Approximate values from a learned model for materials that may not exist (not calculations)

At the ML-r2SCAN+rVV10 level, Cu(001) on a LaOCl(001) substrate (remark: this method failed a lab check) shows an ideal work of separation (W<sub>sep</sub>) of 0.5 J/m².

At the ML-DFT (r2SCAN) level, a neutral vacant Fe site (VFe) in Al7 Fe7 Ni3 Sr7 W1 (R3m) (Fe-rich) shows a formation energy E<sub>f</sub> of 0.6 eV.